The accepted ML-estimated volume per atom of NdAgCdP2 is 22 Å³ per atom.